Surrogate-model predictions

With surrogate r²SCAN+rVV10, we obtain for TbZn(100) [Pm3̄m] covered by Ti₉Se₂(100) [Pbam] a work of separation per unit area of 3.17 J/m2.